Values estimated by a neural network for possibly hypothetical materials (not first-principles results)

Calculations on Eu2Ca7(O2)(OH)16 [C2/m] with ML-HSE06 yield a predicted VBM–CBM gap of 3.50 eV.

With ML-HSE06, we obtain for Rb3La3NpSe8 [R-3m] a predicted VBM–CBM gap of 2.47 eV.

With ML-GW (G₀W₀@r²SCAN), we obtain for K3TbGa3Bi3Se12 [Cm] (remark: 4f levels left out) a predicted VBM–CBM gap of 2.36 eV.

Calculations on Ga4SbAs3 [P-43m] with ML-HSE06 yield a predicted VBM–CBM gap of 0.76 eV.

With ML-HSE06, we obtain for Ag8Al8PoS15 [C2] a predicted VBM–CBM gap of 2.48 eV.

Calculations on La11As4O26 [P-1] with ML-HSE06 yield a predicted VBM–CBM gap of 2.65 eV.

With ML-HSE06, we obtain for RbRaCl3 [P6_3/mmc] a predicted VBM–CBM gap of 5.91 eV.

Calculations on Al2GeSb2 [P-42m] with ML-HSE06 yield a predicted VBM–CBM gap of 0.63 eV.

Calculations on In4GeSb4 [Immm] with ML-HSE06 yield a predicted VBM–CBM gap of 0.00 eV.

Calculations on TiWN4H2 [Pm] with ML-HSE06 yield a predicted VBM–CBM gap of 2.10 eV.

With ML-HSE06, we obtain for Mg8Mn3O11 [R-3m] a predicted VBM–CBM gap of 4.05 eV.

With ML-HSE06, we obtain for KPO2NH [P21/c] a predicted VBM–CBM gap of 6.82 eV.